Approximate values from a learned model for possibly hypothetical materials (not simulated directly):

- Pt (I41/amd), dilute Zn solute: ML-r2SCAN solution energy referenced to the solute's elemental chemical potential -1.53 eV
- Ti (P6_3/mmc), dilute Sb dopant: ML-r2SCAN solution energy referenced to the solute's elemental chemical potential -1.33 eV